Machine-learning estimates, not calculations

ML-HSE06 run on ZnSe [F-43m], In migration by the vacancy mechanism, zinc-blende, on Zn's site, paired with a vacancy of Zn, charge -1 finished: migration barrier = 1.54 eV
ML-estimated r²SCAN run on Pt, vacancy-assisted diffusion of substitutional Zr on Pt sites finished: migration barrier = 1.62 eV
ML-r²SCAN run on hexagonal BeO [P63mc], Au diffusing interstitially, wurtzite, q=+1 finished: migration barrier = 0.71 eV
ML-HSE06 run on monoclinic Al2O3 [C2/m], vacancy-assisted diffusion of substitutional Nb on Al sites, θ-phase, q=-1 finished: migration barrier = 3 eV
surrogate HSE06 run on Si, Co diffusing interstitially, q=+3 finished: migration barrier = 1.08 eV
ML-r²SCAN run on monoclinic Ga2O3 [C2/m], As diffusing interstitially, β-phase, q=+1 finished: migration barrier = 0.61 eV
surrogate r²SCAN run on hexagonal TaN [P-6m2], vacancy-assisted diffusion of substitutional W on N sites, WC-type finished: migration barrier = 5 eV
estimated r²SCAN run on rhombohedral LiTaO3 [R3c], Ag diffusing interstitially, rhombohedral, q=0 finished: migration barrier = 1.2 eV
estimated r²SCAN run on trigonal SiO2 [P3221], P diffusing interstitially, α-quartz, q=+3 finished: migration barrier = 1.18 eV
ML-estimated HSE06 run on cubic CaF2 [Fm-3m], As diffusing interstitially, fluorite-type, q=+3 finished: migration barrier = 1.9 eV
ML-estimated r²SCAN run on InP, Al diffusing interstitially, q=+1 finished: migration barrier = 1.28 eV
surrogate HSE06 run on orthorhombic HfO2 [Pca21], vacancy-assisted diffusion of substitutional In on Hf sites, polar orthorhombic, q=-5 finished: migration barrier = 2.48 eV
ML-estimated r²SCAN run on cubic SiC [F-43m], vanadium diffusing interstitially, 3C, q=0 finished: migration barrier = 2.48 eV
surrogate r²SCAN run on hexagonal MoS2 [P63/mmc], Ba diffusing interstitially, bulk 2H, q=+2 finished: migration barrier = 1.52 eV
ML-estimated HSE06 run on cubic C [Fd-3m], vacancy-assisted diffusion of substitutional Te on C sites, diamond-cubic, q=-2 finished: migration barrier = 10.03 eV
ML-r²SCAN run on TiC [Fm-3m], Hf migration by the vacancy mechanism, rock-salt, on C's site, paired with a vacancy of C finished: migration barrier = 4.8 eV